crystal, theory, remark, work of separation [J/m²]
CaWO4 (001)–Cd (0001) interface, ML-r2SCAN+rVV10, this method failed a lab check, 0.3